Learned estimates of DFT results (not calculations):

According to ML-r2SCAN+rVV10, amorphous Ag7Sb5Te88 (remark: a learned potential made the glass) has a modulus of elasticity of 22.9 GPa.
According to ML-r2SCAN+rVV10, amorphous Ta19.2Al7.9Hf4.4O68.6 (remark: a learned potential made the glass) has a modulus of elasticity of 104 GPa.